Compound & Space group & Functional & Intraband plasma frequency [eV] \\
\hline
UV4Fe5 & P4/mmm & ML-r²SCAN & 3.9 \\
Ti$_3$Mn$_4$Fe$_2$Ni$_{21}$ & P2/m & ML-r²SCAN & 2.7 \\
ScCo$_{12}$Pd$_5$Pt$_7$Rh$_3$ & P1 & ML-r²SCAN & 3.8 \\
ZrRhIrPd & P4mm & ML-r²SCAN & 5.4 \\